{"compound": "ZrSc₆Cu₃GeIr₂", "space_group": "P4̄2m, #111", "method": "ML-r2SCAN meta-GGA", "formation enthalpy [eV atom⁻¹]": -0.6}
{"compound": "BaSrPbBr₃F₃", "space_group": "P2₁/c, #14", "method": "ML-r2SCAN+rVV10", "formation enthalpy [eV atom⁻¹]": -2.9}
{"compound": "Ag-Zn-Ga compound Ag₂Zn₅Ga₄", "space_group": "C2/m, #12", "method": "ML-r2SCAN meta-GGA", "formation enthalpy [eV atom⁻¹]": 0.1}
{"compound": "Rb₃Sr₂NbO₆ (rubidium strontium niobium oxide)", "space_group": "C2/m, #12", "method": "ML-r2SCAN+rVV10", "formation enthalpy [eV atom⁻¹]": -2.6}
{"compound": "Ba₃Bi₂Se₆ (barium bismuth selenide)", "space_group": "C2/m, #12", "method": "ML-r2SCAN meta-GGA", "formation enthalpy [eV atom⁻¹]": -1.5}
{"compound": "Pt-Ni-Pd compound Pt₆Ni₂Pd", "space_group": "Immm, #71", "method": "ML-r2SCAN meta-GGA", "formation enthalpy [eV atom⁻¹]": 0.0}
{"compound": "Sr₄Sb₂Te", "space_group": "Cc, #9", "method": "ML-r2SCAN+rVV10", "formation enthalpy [eV atom⁻¹]": -1.5}
{"compound": "LuNiAl", "space_group": "P-62m", "method": "ML-r2SCAN meta-GGA", "formation enthalpy [eV atom⁻¹]": -0.6}